Predictions of a model fitted to DFT for materials that may not exist

With ML-r²SCAN+rVV10, we obtain for melt-quenched amorphous Ti₀.₈₄Sc₀.₁₆O₁.₉₂ (remark: a learned potential made the glass) a formation energy per atom of -3.38 eV/atom.